Output of a DFT surrogate for possibly hypothetical materials

We ran ML-r2SCAN on tetragonal Li₃Mg₂ScBe₆Se₁₁ in P4̄2c and found that its electronic permittivity is 5.06.

When a Li_Cd center in orthorhombic CdSnAsP in I2₁2₁2₁ is calculated with ML-HSE06 (remark: further charges may be stable), the transition level above valence band (0/-1) is 0.01 eV.